| Compound | Method | ρ_mass [g/cm3] |
|---|---|---|
| a-As-S-Si-Se (31 at.% S, 21 at.% Si and 17 at.% Se, balance As) | an ML model of a learned potential | 2.84 |
| amorphous As33Sb6S47Se14 | an ML model of a learned potential | 3.43 |